These calculated values have been blurred a little, so none is exact.

The approximate r2SCAN meta-GGA data give the upper bound on the migration barrier (in all three dimensions) for P migration by the interstitial mechanism in La2O3 (P-3m1, hexagonal, charge +5) (remark: The lowest form's or the saddle's largest moves, in the smaller cell and then in HSE06, add up to over 0.8 Å, so HSE06's value is less sure) as about 3.68 eV.
The entry for interstitial Si (Si$_{\mathrm{i}}$) diffusion in θ-Al$_{2}$O$_{3}$ (charge state +4) (remark: In r2SCAN a form with the displaced host atom further from the guest, or the host further rearranged, lies up to 0.2 eV below the lowest compact form) records the approximate r2SCAN meta-GGA upper bound on the migration barrier (within the (1 0 0) plane) as about 2.7 eV.
This section concerns interstitial Cu (Cu$_{\mathrm{i}}$) diffusion in orthorhombic Si$_{2}$N$_{2}$O (charge state 0, unpaired electrons: 1), whose upper bound on the migration barrier (within the (1 0 0) plane) in approximate r2SCAN meta-GGA is 2.53 eV.
The entry for interstitial Pd (Pd$_{\mathrm{i}}$) diffusion in ordered zinc-blende GaInAs$_{2}$ (charge state 0) records the approximate r2SCAN meta-GGA upper bound on the migration barrier (in all three dimensions) as about 0.65 eV.
Modelling interstitial Cr (Cr$_{\mathrm{i}}$) diffusion in wurtzite BeO (charge state +3, unpaired electrons: 3) with approximate r2SCAN meta-GGA, one finds that the upper bound on the migration barrier (in all three dimensions) is about 1.98 eV.
Here the upper bound on the migration barrier (within the (1 0 0) plane) for vacancy-assisted diffusion of substitutional In on Zr sites in monoclinic ZrO$_{2}$ (charge state -5) (remark: The guest and the vacancy have formal charges of one sign, so they may repel, and be kept together only by the definition) is given by approximate r2SCAN meta-GGA as about 3.28 eV.
Here the upper bound on the migration barrier (in all three dimensions) for interstitial Si (Si$_{\mathrm{i}}$) diffusion in polar orthorhombic HfO$_{2}$ (charge state +4) is given by approximate r2SCAN meta-GGA as about 3.1 eV.
Applied to interstitial N (N$_{\mathrm{i}}$) diffusion in bulk 2H-WSe$_{2}$ (charge state 0, unpaired electrons: 1), approximate r2SCAN meta-GGA gives the upper bound on the migration barrier (in all three dimensions) as about 3.3 eV.
Approximate r2SCAN meta-GGA predicts the upper bound on the migration barrier (within the (0 1 0) plane) for interstitial In (In$_{\mathrm{i}}$) diffusion in polar orthorhombic HfO$_{2}$ (charge state +3) (remark: r2SCAN's barrier changed by +0.53 eV from the smaller supercell to the larger, so it may not be converged in the cell's size) to be about 2.5 eV.
For Mo migration by the interstitial mechanism in WSe2 (P63/mmc, bulk 2H, charge +2, unpaired electrons: 4) (remark: r2SCAN's barrier changed by -0.13 eV from the smaller supercell to the larger, so it may not be converged in the cell's size), the approximate r2SCAN meta-GGA upper bound on the migration barrier (in all three dimensions) is 3.63 eV.
Approximate r2SCAN meta-GGA upper bound on the migration barrier (in all three dimensions) for interstitial Cu (Cu$_{\mathrm{i}}$) diffusion in rutile GeO$_{2}$ (charge state +2, unpaired electrons: 1): about 1.95 eV.
When vacancy-assisted diffusion of substitutional Mg on Zr sites in monoclinic ZrO$_{2}$ (charge state -6) (remark: The guest and the vacancy have formal charges of one sign, so they may repel, and be kept together only by the definition) is treated with approximate r2SCAN meta-GGA, the upper bound on the migration barrier (in all three dimensions) is about 3.26 eV.
For a system consisting of interstitial Ca (Ca$_{\mathrm{i}}$) diffusion in β-Ga$_{2}$O$_{3}$ (charge state +2), the approximate r2SCAN meta-GGA upper bound on the migration barrier (within the (2 0 -1) plane) is about 1.37 eV.
